formula & space group & system & theory & remark & result \\
\hline
GeSe monolayer in contact with Au(110) & - & - & ML-r2SCAN+rVV10 & - & W$_{ad}$ (unrelaxed) 1.11 J m-2 \\
MgO(100) grown on Au$_{2}$O$_{3}$(100) & - & - & ML-r2SCAN+rVV10 with HSE06 band edges & - & valence-band offset (MgO minus Au$_{2}$O$_{3}$) -0.25 eV \\
SrZrN$_{2}$(10$\bar{1}$4) grown on Ge(100) & - & - & ML-r2SCAN+rVV10 with HSE06 band edges & - & valence-band offset (SrZrN$_{2}$ minus Ge) -1.24 eV \\
ZnIn4Si2HgAs8 & Cm & interstitial S & an ML model of the study of a defect (r2SCAN+rVV10, against HSE06's band edges) & further charges may be stable & energy of formation of the defect with the Fermi energy at the gap centre, in the growth limit that favours it 2.27 eV \\
Tl$_{3}$Pt/a-HfO$_{2}$ gate stack & - & - & ML-r2SCAN & a learned potential made the glass & W$_{sep}$ (unrelaxed) 0.33 J m-2 \\
Na$_{7}$Ta$_{9}$Tc$_{2}$N$_{17}$ & No. 166 & - & ML-r2SCAN & - & shear modulus 123 GPa \\
Mo & - & dilute limit of Mg doping & ML-r2SCAN & - & solution energy relative to the elemental solute 0.80 eV \\
Lu2CdO4 & Fd-3m & - & ML-evGW0 & - & estimated band gap E$_{g}$ 4.45 eV \\
NaAlAgBO$_{4}$ & No. 14 & - & ML-r2SCAN+rVV10 & - & bulk modulus 109 GPa \\
Zn$_{19}$Zr$_{19}$NbN$_{40}$ & No. 8 & - & ML-r2SCAN & - & estimated band gap E$_{g}$ 0.00 eV \\
Sr3SiAg6Ge2S12 & P-1 & (100) surface & ML-r2SCAN+rVV10 & - & VBM depth below vacuum 5.27 eV \\
AgMg$_{8}$In$_{15}$Br$_{32}$(021) surface & No. 8 & - & ML-r2SCAN & - & surface formation energy 0.11 J m-2 \\